Machine-learning estimates, not calculations

Cmcm Nb2B3(010) on Pmn21 WTe2(001) by surrogate r2SCAN+rVV10 → work of separation 1.67 J/m2
rhombohedral Ga2O3 (01-12) on a tetragonal BaO2 (001) substrate by surrogate r2SCAN+rVV10 → work of separation 0.71 J/m2
hexagonal LaCu2 (0001) on a cubic K2Se (110) substrate by surrogate r2SCAN+rVV10 (remark: this method failed a lab check: work of separation) → work of separation 0.82 J/m2
Fm-3m Pb(111) on R-3m Pt3Te4(0001) by surrogate r2SCAN+rVV10 → work of separation 0.73 J/m2